Estimated by a model fitted to DFT

formula, method, remark, work of separation [J/m²]
CaAl4O7(100) grown on Pb2O3(10-1), surrogate r²SCAN+rVV10, -, 1.38
Hf2Ge(112) grown on Li(110), surrogate r²SCAN+rVV10, -, 1.99
MgPdF6(0001) grown on hexagonal MoTe2(0001), surrogate r²SCAN+rVV10, -, 0.64
AuZn(111) grown on Ca(100), surrogate r²SCAN+rVV10, -, 2.57
MoGe2(100) grown on Zr3GeO8(001), surrogate r²SCAN+rVV10, this method failed a lab check: work of separation, 0.99
YP(100) grown on ZnTe(110), surrogate r²SCAN+rVV10, this method failed a lab check: work of separation, 0.4
Ce(111)/CaCO3(10−14) interface, surrogate r²SCAN+rVV10, this method failed a lab check: a work of adhesion's change between two substrates, 0.93
Ru(10-10) grown on NdMg2(110), surrogate r²SCAN+rVV10, -, 3.69
TiN(001)/C49-type TiSi2(010) interface, surrogate r²SCAN+rVV10, "this method has passed no lab check, and failed one on pairs that react", 2
Fm-3m NdS(100) on I4/mcm RbN3(112), surrogate r²SCAN+rVV10, this method failed a lab check: work of separation, 0.67
Im-3m Na(100) on Im-3m Ta(110), surrogate r²SCAN+rVV10, -, 1.2
Nb5Ge3(110) grown on β-W(110), surrogate r²SCAN+rVV10, -, 5.31
Zn(0001) grown on Ag2ZnSnS4(001), surrogate r²SCAN+rVV10, this method failed a lab check: work of separation, 0.84
Fe(110)/4H-type SiC(10−10) interface, surrogate r²SCAN+rVV10, this method failed its lab check, 3.66
Hf2Si(101) grown on InGaN2(010) [wurtzite (10-10)], surrogate r²SCAN+rVV10, this method failed a lab check: work of separation, 2.67
Co2MnGa(100) grown on Mo2B(001), surrogate r²SCAN+rVV10, -, 5.98
TiAl3(101) grown on MgCl2(0001), surrogate r²SCAN+rVV10, this method failed a lab check: work of separation, 0.26
ScGe(010) grown on Bi2Se3O10(100), surrogate r²SCAN+rVV10, this method failed a lab check: work of separation, 2.3
NbO(100) grown on HfC(100), surrogate r²SCAN+rVV10, -, 2.87
ZnF2(101) grown on PbO(100), surrogate r²SCAN+rVV10, -, 0.38
Ti2AlC(0001) grown on LuIr2(110), surrogate r²SCAN+rVV10, -, 5.03
Sc2C(01-11) grown on NaF(100), surrogate r²SCAN+rVV10, this method failed a lab check: work of separation, 0.97
P4/mmm TaRu(101) on Im-3m Na(100), surrogate r²SCAN+rVV10, -, 1.41
NbB(010) grown on Ni2B(101), surrogate r²SCAN+rVV10, -, 5.27
Ni(111)/ZnGa2O4(001) interface, surrogate r²SCAN+rVV10, this method failed a lab check: a work of adhesion's change between two substrates, 1.67
Fm-3m Tl2PtCl6(111) on Fm-3m Na2S(111), surrogate r²SCAN+rVV10, -, 0.39
PdHg(101) grown on TeO3(10-11), surrogate r²SCAN+rVV10, this method failed a lab check: work of separation, 1.56
ZnTe(100) grown on ZrCoBi(110), surrogate r²SCAN+rVV10, -, 1.02
Ta3AlC2(0001) grown on MoP(0001), surrogate r²SCAN+rVV10, -, 6.34
MoN(11-20) grown on Re(10-11), surrogate r²SCAN+rVV10, -, 5.12
CuAl2(110) grown on WC(11-20), surrogate r²SCAN+rVV10, -, 3.64
Im-3m Li(110) on I4/mcm Fe2B(001), surrogate r²SCAN+rVV10, -, 2.63